Rough figures, taken from calculations and perturbed at random.

Applied to Ta on Hf's site next to interstitial H in HfO2 (Pca21), approximate r2SCAN gives the binding energy (positive if they attract) (Ta_Hf(-2) + H_i(-1) → Ta_Hf–H_i(-3)) as 0.63 eV.
The approximate PBE0 prediction for the binding energy (positive if they attract) (Hf_Zr(0) + Ta_Zr(0) → Hf_Zr–Ta_Zr(0)) of the Ta-Hf pair (Ta_Zr–Hf_Zr) in baddeleyite (ZrO2) is -0.04 eV.
For the binding energy (positive if they attract) (Al_Si(-1) + Ga_Si(-1) → Al_Si–Ga_Si(-2)) for the Ga-Al pair (Ga_Si–Al_Si) in α-quartz SiO2, the approximate r2SCAN value is -1.30 eV.
System: the S-S pair (S_C–S_C) in 4H-SiC; functional: approximate r2SCAN; binding energy (positive if they attract) (S_C(0) + S_C(0) → S_C–S_C(0)): about 0.09 eV.
Note on the C-B pair (C_N–B_Ga) in Ga1 N1: binding energy (positive if they attract) (Fermi level at the conduction band's bottom) with approximate HSE06 is about -0.2 eV.
In this work, the binding energy (positive if they attract) (Ga_In(0) + Mo_In(+2) → Ga_In–Mo_In(+2)) for the Mo-Ga pair (Mo_In–Ga_In) in bixbyite In2O3 at the approximate PBE0 level is 0.21 eV.
With approximate r2SCAN, the binding energy (positive if they attract) (Cl_O(+1) + N_O(0) → Cl_O–N_O(+1)) for the N-Cl pair (N_O–Cl_O) in O1 Zn1 is about -0.23 eV.
The approximate r2SCAN functional places the binding energy (positive if they attract) (Al_Zr(-1) + C_O(+4) → Al_Zr–C_O(+3)) for the C-Al pair (C_O–Al_Zr) in Hf1 O4 Zr1 (No. 7, an ordered alloy) (remark: the host may rearrange around C_O(+4)) at about 2.5 eV.
For the binding energy (positive if they attract) (Be_Si(-1) + Sc_Si(0) → Be_Si–Sc_Si(-1)) for the Sc-Be pair (Sc_Si–Be_Si) in 4H-SiC (No. 186) (remark: Be_Si–Sc_Si can rearrange into a lower defect), the approximate r2SCAN value is 1.0 eV.
For Ca on Ga's site next to Hf on Ga's site in beta-Ga2O3 (C2/m), we find the approximate HSE06 binding energy (positive if they attract) (Fermi level at mid-gap) to be 0.7 eV.
Based on approximate r2SCAN, the binding energy (positive if they attract) (Fe_Ga(-1) + Ge_Ga(+1) → Fe_Ga–Ge_Ga(0)) for the Ge-Fe pair (Ge_Ga–Fe_Ga) in beta-Ga2O3 is estimated at 0.4 eV.
The approximate HSE06 value of the binding energy (positive if they attract) (N_As(0) + H_i(+1) + e⁻ → N_As–H_i(0)) for the H-N pair (H_i–N_As) in As1 Ga1 is about 1.9 eV.
Approximate r2SCAN puts the binding energy (positive if they attract) (Cl_S(0) + Re_Mo(0) → Cl_S–Re_Mo(0)) for Cl on S's site next to Re on Mo's site in 2H-MoS2 (P63/mmc) (remark: the donor level of Re_Mo is probably too deep) at 0.77 eV.
Evaluating the binding energy (positive if they attract) (F_O(+1) + v_Al(-2) → F_O–v_Al(-1)) for the vacancy-F pair (V_Al–F_O) in theta-Al2O3 with approximate HSE06 gives about 2.0 eV.
For the Ge-Ge pair (Ge_In–Ge_In) in c-In2O3, approximate HSE06 gives the binding energy (positive if they attract) (Fermi level at the host's own trapped hole's level) as -0.11 eV.
